Learned estimates of DFT results for possibly hypothetical materials (not simulated directly)

Q: What does ML-HSE06+SOC give for the Cd₀.₀₆₂₅Mg₀.₉₃₇₅S–Al₀.₆₈₇₅Ga₀.₃₁₂₅As₀.₇₅Sb₀.₂₅ heterointerface (substrate: GaAs(001)) (remark: this method failed a lab check)?
A: The band offset CBM(second layer) − CBM(first layer) is -0.05 eV.

Q: What does ML-HSE06+SOC give for Zn0.875Cd0.125Se/Hg0.125Zn0.875Se on Zn0.75Cd0.25Se(001) (remark: this method failed a lab check)?
A: The band offset CBM(second layer) − CBM(first layer) is -0.19 eV.

Q: What does ML-HSE06+SOC give for the In₀.₅Ga₀.₅As–Si₀.₄₃₇₅Ge₀.₅₆₂₅ heterointerface (substrate: GaAs(001)) (remark: this method failed a lab check)?
A: The band offset CBM(second layer) − CBM(first layer) is 0.19 eV.

Task: estimate the ML-HSE06+SOC result for the In₀.₅₆₂₅Al₀.₁₂₅Ga₀.₃₁₂₅P–Zn₀.₀₆₂₅Mg₀.₉₃₇₅Se heterointerface (substrate: InP(001)) (remark: this method failed a lab check).
Answer: band offset CBM(second layer) − CBM(first layer) 0.45 eV

Q: What does ML-HSE06+SOC give for In0.8125Ga0.1875As/In0.9375Ga0.0625P on InP(110) (remark: this method failed a lab check)?
A: The band offset CBM(second layer) − CBM(first layer) is 0.35 eV.

Task: estimate the ML-HSE06+SOC result for Zn0.5Cd0.5Se/CdS on InP(001) (remark: this method failed a lab check).
Answer: band offset CBM(second layer) − CBM(first layer) -0.21 eV

Task: estimate the ML-HSE06+SOC result for the Al₀.₀₆₂₅In₀.₉₃₇₅P₀.₁₈₇₅Sb₀.₈₁₂₅–Hg₀.₀₆₂₅Cd₀.₅₆₂₅Mg₀.₃₇₅Se heterointerface (substrate: AlP₀.₁₂₅Sb₀.₈₇₅(110)) (remark: this method failed a lab check).
Answer: band offset CBM(second layer) − CBM(first layer) -0.20 eV

Task: estimate the ML-HSE06+SOC result for the In₀.₁₈₇₅Al₀.₁₂₅Ga₀.₆₈₇₅As–In₀.₃₁₂₅Al₀.₆₈₇₅P heterointerface (substrate: GaAs(001)) (remark: this method failed a lab check).
Answer: band offset CBM(second layer) − CBM(first layer) 0.05 eV